formula & space group & system & method & E$_{ads}$(H) from HSE06 [eV] \\
\hline
Rb$_2$HfF$_6$ & P$\bar{3}$m1 & (0001) surface plane & an ML model of the study of adsorption in HSE06 (starting from r2SCAN+rVV10's structures) & 2.29 \\